Within ML-r2SCAN meta-GGA, Pd2Ag3Au4 in C2/m, #12 is found to have a least unscreened plasma energy over polarisations of 6.1 eV. Within ML-r2SCAN+rVV10, La4AlSeS2 in P2/m, #10 is found to have a least unscreened plasma energy over polarisations of 2.7 eV. Sr2Pd2Rh in C2/c, #15 was studied in ML-r2SCAN meta-GGA, where its least unscreened plasma energy over polarisations equals 2.0 eV. Ti6V2Zn4Cr2Cu in Pmma was studied in ML-r2SCAN meta-GGA, where its least unscreened plasma energy over polarisations equals 1.5 eV. SrAgIn2 in Cmcm, #63 was studied in ML-r2SCAN meta-GGA, where its least unscreened plasma energy over polarisations equals 3.8 eV. Within ML-r2SCAN meta-GGA, Zr3Cu2Pd8Pt in I4/mmm, #139 is found to have a least unscreened plasma energy over polarisations of 2.9 eV. YAu2 in I4/mmm, #139 was studied in ML-r2SCAN meta-GGA, where its least unscreened plasma energy over polarisations equals 4.9 eV. Within ML-r2SCAN meta-GGA, LaSc3Al2 in Pmc21, #26 is found to have a least unscreened plasma energy over polarisations of 1.7 eV.